Zn2ScGaS5 [R3m], vacant sulfur site (Va(S)); ML-HSE06 (remark: further charges may be stable); (+/0) thermodynamic transition level above the valence band edge: 1.48 eV
Ba3Sr3Sb2N2 [P63/mmc], O on N's site; ML-r²SCAN+rVV10 with HSE06 band edges (remark: further charges may be stable); (+/0) thermodynamic transition level above the valence band edge: 1.34 eV
Cs4Pb9 [P21/c], cesium interstitial (Cs(i)); ML-r²SCAN with HSE06 band edges (remark: further charges may be stable); (+/0) thermodynamic transition level above the valence band edge: 0.88 eV
C6H20CuN4O6 [P-1], iodine substitutional on oxygen (I(O)); ML-r²SCAN+rVV10 with HSE06 band edges (remark: further charges may be stable); (+/0) thermodynamic transition level above the valence band edge: 2.17 eV
ZnGa2SiAs4 [I-42m], aluminum substitutional on zinc (Al(Zn)); ML-HSE06 (remark: further charges may be stable); (+/0) thermodynamic transition level above the valence band edge: 1.70 eV
Ag3TaSe2Te2 [R3], silver-on-tantalum antisite defect (Ag(Ta)); ML-r²SCAN+rVV10 with HSE06 band edges (remark: further charges may be stable); (+/0) thermodynamic transition level above the valence band edge: 0.16 eV
NaBa2BiSe [P63/mmc], sodium interstitial (Na(i)); ML-r²SCAN with HSE06 band edges (remark: further charges may be stable); (+/0) thermodynamic transition level above the valence band edge: 1.28 eV
Cu2Al2TeSe3 [C2], hydrogen interstitial (H(i)); ML-r²SCAN with HSE06 band edges (remark: further charges may be stable); (+/0) thermodynamic transition level above the valence band edge: 0.69 eV
InGa2N3 [Cmc21], interstitial H; ML-DD-RSH-CAM (remark: further charges may be stable); (+/0) thermodynamic transition level above the valence band edge: 2.41 eV
SrCaNp2O8 [C2/m], fluorine substitutional on oxygen (F(O)); ML-r²SCAN with HSE06 band edges (remark: further charges may be stable); (+/0) thermodynamic transition level above the valence band edge: 1.72 eV
Pr5Si2O8(SeO3)3F [P-1], chlorine substitutional on oxygen (Cl(O)); ML-HSE06 (remark: further charges may be stable; 4f levels left out); (+/0) thermodynamic transition level above the valence band edge: 2.56 eV
IrSb2 [P21/c], O on Sb's site; ML-r²SCAN with HSE06 band edges (remark: further charges may be stable); (+/0) thermodynamic transition level above the valence band edge: 0.24 eV
RbKS [Pnma], chlorine substitutional on sulfur (Cl(S)); ML-HSE06 (remark: further charges may be stable); (+/0) thermodynamic transition level above the valence band edge: 3.36 eV
Ca3GeO [Pm-3m], Er on Ca's site; ML-HSE06 (remark: further charges may be stable; 4f levels left out); (+/0) thermodynamic transition level above the valence band edge: 0.43 eV
ordered Hg0.5Cd0.5Te [P-4m2], indium substitutional on cadmium (In(Cd)); ML-HSE06 (remark: further charges may be stable); (+/0) thermodynamic transition level above the valence band edge: 0.71 eV
K2CaSi5O12 [P2/c], vacant potassium site (Va(K)); ML-DD-RSH-CAM (remark: further charges may be stable); (+/0) thermodynamic transition level above the valence band edge: 1.18 eV